Estimated by a model fitted to DFT

Within ML-predicted HSE06, indium in place of one zirconium atom next to a zinc atom occupying a zirconium site in baddeleyite (ZrO2) (remark: shallow levels aren't counted) is found to have a +2/+1 ionization level above the VBM of 0.18 eV.

La on Mo's site next to interstitial Ni in bulk 2H-MoS2 was studied in estimated HSE06 (remark: shallow levels aren't counted), where its 0/-1 charge-state transition energy above the VBM equals 1.11 eV.